Surrogate-model predictions for materials that may not exist.

La0.5Bi0.5YO3/PbSnO3 on KNbO3(001) was studied in an ML model of a dielectric-dependent hybrid + SOC (remark: this method failed a lab check), where its Ev(La₀.₅Bi₀.₅YO₃) - Ev(PbSnO₃) equals 0.53 eV.
A dilute Sr impurity in face-centered cubic Pd was studied in ML-r²SCAN, where its ΔH_sol (elemental solute reference) equals -0.58 eV.